Estimates for ideal, clean interfaces

Formula & Functional & Remark & Work of separation [J/m²] \\
\hline
Sc2C(0001)/Ru2B3(10-12) & ML-predicted r²SCAN+rVV10 & - & 3.87 \\
Fm-3m YSb(100) on P63/mmc Ti2InN(0001) & ML-predicted r²SCAN+rVV10 & - & 2.49 \\
P63/mmc Mg(0001) on P6/mmm La10Si8O3(10-10) & ML-predicted r²SCAN+rVV10 & - & 1.33 \\
Sr(111) on WB(110) (α-MoB structure) & ML-predicted r²SCAN+rVV10 & this method has passed no lab check, and failed one on pairs that react & 2.1 \\
Zn(0001) on NiSi2(110) (fluorite structure) & ML-predicted r²SCAN+rVV10 & this method has passed no lab check, and failed one on pairs that react & 1.7 \\
LuS(100)/LaMg3(111) & ML-predicted r²SCAN+rVV10 & - & 1.28 \\
P-3m1 ZrTe2(0001) on Pm-3m Pd3Sn(110) & ML-predicted r²SCAN+rVV10 & - & 1.44 \\
P63/mmc La(0001) on I41/amd MoB(001) & ML-predicted r²SCAN+rVV10 & - & 3.2 \\